Neural-network predictions (not first-principles results).

MgSeO3 (space group Pnma), S on O's site, in the growth that favours it most by ML-r2SCAN with HSE06 band edges (remark: further charges may be stable) -> formation energy (charge 0, Fermi level at VBM) 4.33 eV
NaNbO₃ (space group P2/c) by ML-r²SCAN -> ratio of bulk to shear moduli (K/G) 2.09
Li₆Os₂O₇ (space group P1̄) by ML-r2SCAN shifted to the HSE06 gap -> photon energy hν at the 10 per micron onset of direct absorption 1.64 eV
TiSiC₂ (space group R3m) by ML-r²SCAN -> V/N 10.6 Å³/atom
Y15Ga2Ni2AgGe4 (space group P3m1) by ML-r²SCAN -> slope of ln(magnetic moment) vs. ln(volume) 0.69
MgSi₂B₁₂ (space group Pnma) by ML-r2SCAN + spin-orbit coupling -> CB spin splitting 0.0 meV
Sm₄Er₂Al₉Ge₁₂ (space group Cmcm) by ML-r²SCAN -> reflectance dip wavelength 510 nm
HfTa₈Ti₇Sn₈C₈ (space group P3̄m1) by ML-r²SCAN -> cohesive energy Ec 6.56 eV/atom